# Properties predicted by machine learning for possibly hypothetical materials

1. NaLi2AsS4 (Pmn21): ML-r²SCAN+rVV10, averaged at 300 K average hole effective mass 1.83 m_0
2. RbNiI3 (P6_3/mmc, #194): ML-r²SCAN+U+rVV10 effective mass (holes) 1.12 m_0
3. Sn(BF4)F (P2_1, #4): ML-DFT-r2SCAN effective mass (holes) 3.3 m_0
4. ordered GeSe0.25S0.75 (R-3c, #167): ML-r²SCAN+rVV10, without spin-orbit coupling, averaged at 300 K, over all directions average hole effective mass 0.53 m_0